ML estimates (not simulated directly)

According to ML-DFT-r2SCAN, RbGd(SO4)2 (C2/c) has a ZPE of 88 meV/atom.
At the ML-r²SCAN+rVV10 shifted to the HSE06 gap level, ZnSb2 (P21/c) shows an optical constant n at 589 nm of 4.31.
At the ML-DFT-r2SCAN level, ZnAsNbO6 (P-31c) shows an E_coh (SOC) of 5.00 eV/atom.
According to ML-r²SCAN shifted to the HSE06 gap, ScO(NO3) (Pmmn) has an estimated onset–gap separation (E_onset − E_gap) of 0.159 eV.